None of the values below was calculated or measured; each is a machine-learned estimate of what the named method would yield. Some random noise has been added.

Next is a cobalt–tantalum defect pair (Co_Si–Ta_i) in sinoite (disilicon dinitride oxide), where ML-estimated HSE06 hybrid DFT puts the complex binding energy for neutral defects (> 0 is attractive) at about 6.9 eV.
If ML-estimated HSE06 hybrid DFT is used for the Fe_Te substitutional defect as a nearest neighbour of substitutional C on the Mo site in single-layer MoTe2, the resulting neutral-pair binding energy (positive when the pair is more stable than its separate neutral parts) is 2.31 eV.
With ML-estimated HSE06 hybrid DFT, the complex binding energy (neutral defects, positive = bound) for a Ru–H defect pair (Ru(Ti)–H(i)) in anatase (titanium dioxide) is 3.4 eV.
Within ML-estimated HSE06 hybrid DFT, the E_bind (positive if bound) for neutral pair from neutral constituents for the molybdenum–nitrogen complex (Mo_{Si}–N_{C}) in 3C-silicon carbide comes to about 2.13 eV.
[ML-estimated HSE06 hybrid DFT] The pairing energy (isolated neutral defects minus neutral pair, positive if bound) for the nearest-neighbour pair of one Co atom in place of a host Mo atom and the Mo adatom in single-layer MoS2 is about 3.9 eV.
The ML-estimated HSE06 hybrid DFT number for the association energy (energy released on pairing, with all species neutral) of an extra Cr atom on the monolayer adjacent to the Ti adatom in single-layer MoS2 is 1.89 eV.
